Surrogate-model predictions (not calculations).

wurtzite-derived CdGeN2, Si-for-N substitution (Si_N) | ML-r2SCAN with HSE06 band edges (remark: further charges may be stable) | charge-state transition level (-/0) referenced to the VBM: 1.89 eV
Er4IrOs (space group C2/c), neutral Os vacancy defect (Vac_Os), osmium chemical potential at its upper limit | ML-r2SCAN meta-GGA | defect formation energy: 1.42 eV
ordered OsGe0.5Si0.5 (space group P2_1) | ML-r2SCAN meta-GGA | mean κ_lat at 300 K with no phonon–isotope scattering (r2SCAN phonon BTE): 9.3 W/mK
V(110) on a Nb2O5(100) substrate | ML-r2SCAN+rVV10 with HSE06 band edges | electron barrier height: 0.36 eV
Mg2Mn3ScS8 (space group C2/m) | ML-r2SCAN meta-GGA | ΔHf: -1.31 eV atom⁻¹
SmTa13Mo13C27 (space group Pnma) | ML-r2SCAN meta-GGA | bulk modulus: 327 GPa
KTcTe4 (space group I4_1/a), Te vacancy defect (Vac_Te) | ML-HSE06 hybrid DFT (remark: further charges may be stable) | charge-state transition level (0/+) referenced to the VBM: 0.38 eV
Pb3Ru gate on a-HfSiO4, with 2 interfacial O atoms per nm² | ML-r2SCAN meta-GGA (remark: a learned potential made the glass; this method failed a lab check) | effective work function (EWF): 4.65 eV